Compound, Space group, Method, Density of states effective mass of holes [m_0]
dinitrogen trioxide, R-3, ML-r2SCAN+rVV10, 10.7
Cs3Sr4Ca2Ag3Br18, P-1, ML-r2SCAN+rVV10, 6.1
C8H6Br2O4, P21/c, ML-r2SCAN+rVV10, 5.3
Fr2KCrF6, Fm-3m, ML-r2SCAN+U, 32.5
RbPdGa2H8, I-4, ML-r2SCAN, 4.1
N18H6F10, C2, ML-r2SCAN+rVV10, 14.4
Sr3MoCl9, Cc, ML-r2SCAN+U, 7.5
ZnFeScO4, Imma, ML-r2SCAN+U, 2.93
La2H2CCl5F3, P3m1, ML-r2SCAN+rVV10, 5.3
CsGeF5, C2/c, ML-r2SCAN, 17.0
CoFe2Sc2O7, P63mc, ML-r2SCAN+U, 7.2
C14H14B2P2NiO8S4, P-1, ML-r2SCAN+rVV10, 8.5
La2Ti4O11, P21, ML-r2SCAN, 8.6
ordered W0.5Mo0.5O2, P2/c, ML-r2SCAN+U, 3.66
MgFeCl4, I4mm, ML-r2SCAN+U+rVV10, 13.3
ordered Sn0.75Si0.25O2, Immm, ML-r2SCAN, 1.79
CuCrZrSe4, P4122, ML-r2SCAN, 1.00
C14H14N2NiO5S2, P-1, ML-r2SCAN+rVV10, 8.5
CaHg2Te3S6, Imm2, ML-r2SCAN, 1.45
Mg2MoO4(TeO3), P21, ML-r2SCAN, 8.3
Na2NiI6, Fm-3m, ML-r2SCAN, 3.53
Na4TlF5, I4, ML-r2SCAN, 4.8
C12H21ClO3Sn2, P-1, ML-r2SCAN+rVV10, 9.7
potassium selenate, C2/m, ML-r2SCAN+rVV10, 9.5